compound, space group, method, remark, predicted bandgap [eV]
TlReN2, Cmce, ML-HSE06, -, 0.00
Ag2AuPSe4, Pmn2_1, ML-G0W0 with spin-orbit coupling, -, 1.07
Mn4V3GeS12, R-3m, ML-HSE06, -, 0.00
Br2I2K2Mg, I4/mmm, ML-HSE06, -, 4.47
Hf3Na2O8, Cmcm, ML-HSE06, -, 4.44
CaAg6Zn6, Immm, ML-HSE06, -, 0.00
Br6KMgMn, C2/c, ML-HSE06, -, 1.10
C8H20Cl2N2, P21/c, ML-HSE06, -, 6.85
Hg2ZnTe3, Cc, ML-DD-r²SCANH with spin-orbit coupling, -, 0.47
AsCsLiRb, P-3m1, ML-HSE06, -, 0.93
BiInSi2Te6, R3, ML-HSE06, -, 1.25
CrFe18Ge19TmZr3, P-3m1, ML-HSE06, 4f levels left out, 0.00
CuNa2Te4, Fd-3m, ML-HSE06, -, 0.00
Ni3RhS8Ti3V, Cc, ML-HSE06, -, 0.62
HfLi2Mg2O5, C2/m, ML-GW (G₀W₀@r²SCAN), -, 6.97
CuGa3Se5, P1, ML-HSE06, -, 1.85
Mg3O4V, Cmmm, ML-HSE06, -, 3.27
NaH8PdC9N, P63/mmc, ML-HSE06, -, 3.49
C2RhTa4, Cmcm, ML-HSE06, -, 0.00
BaCu2Ir6O15Y, P4/mmm, ML-HSE06, -, 0.00
CuInMg3S8Zr2, P-1, ML-HSE06, -, 1.18
Ag4Al2Se3SnTe4, P-4m2, ML-DD-RSH-CAM with spin-orbit coupling, -, 0.85
GaHf2TaO8, Imm2, ML-HSE06, -, 4.67
C2PbSn, I-42d, ML-HSE06, -, 0.49